Machine-learning estimates, not calculations

Formula; Method; Remark; Work of separation W_sep [J/m²]
orthorhombic NiSi(001) deposited on orthorhombic Rb2Se3(110); ML-predicted r2SCAN+rVV10; this method failed a lab check: work of separation; 0.7
R-3 Mo3Te4(01-12) on P-6m2 WN(0001); ML-predicted r2SCAN+rVV10; -; 1.75
orthorhombic BaPbO3(121) deposited on orthorhombic LaYO3(100); ML-predicted r2SCAN+rVV10; -; 2.14
Li(110) on WO3(001) (monoclinic tungsten trioxide structure); ML-predicted r2SCAN+rVV10; this method failed a lab check: a work of adhesion's change between two substrates; 2.7
cubic LaCd(110) deposited on tetragonal Cr5B3(001); ML-predicted r2SCAN+rVV10; -; 3.02
hexagonal NbB2(0001) deposited on tetragonal WSi2(001); ML-predicted r2SCAN+rVV10; -; 4.88
Re(0001)/TiAl-terminated Ti3AlN(001); ML-predicted r2SCAN+rVV10; this method has passed no lab check, and failed one on pairs that react; 4.23
hexagonal Dy(0001) deposited on CsCl-type NdCd(111); ML-predicted r2SCAN+rVV10; -; 2.15
P-3m1 Ho2O2Se(0001) on Cmcm InVO4(010); ML-predicted r2SCAN+rVV10; -; 1.01
Pnma IrGe(001) on Pnma PdSi(011); ML-predicted r2SCAN+rVV10; -; 3.39
α-Pt2Si(112) deposited on columbite MgNb2O6(010); ML-predicted r2SCAN+rVV10; this method failed a lab check: work of separation; 0.97